{"compound": "AgHS", "space_group": "P-6m2", "system": "carriers: holes", "method": "ML-HSE06 with spin-orbit coupling where it matters, averaged at 300 K, over all directions", "average effective mass of holes with the HSE06 hybrid functional [m₀]": 0.49}
{"compound": "CdLaCl5", "space_group": "P-1, #2", "method": "ML-r2SCAN+U", "E_f [eV per atom]": -2.13}
{"compound": "In3Pt2BiSc3", "space_group": "P-62m, #189", "method": "ML-r2SCAN", "Drude plasma energy ħΩ_p [eV]": 3.07}
{"compound": "LuBa2Au", "space_group": "Pnma", "method": "ML-r2SCAN", "modulus of rigidity (G) [GPa]": 9.7}
{"compound": "Sc3CSn", "space_group": "Cmcm, #63", "system": "(011)-oriented surface", "method": "ML-r2SCAN", "workfunction [eV]": 3.34}
{"compound": "B0.71P0.29O1.79 glass", "method": "ML-r2SCAN", "remark": "a learned potential made the glass", "static relative permittivity εr": 4.11}
{"compound": "BiRbS2", "space_group": "Fd-3m, #227", "method": "ML-r2SCAN", "remark": "without LO-TO splitting", "maximum zone-center phonon frequency (no LO-TO splitting) [cm⁻¹]": 235}
{"compound": "TiO5Se", "space_group": "C2/c, #15", "method": "ML-r2SCAN", "predicted energy band gap [eV]": 3.02}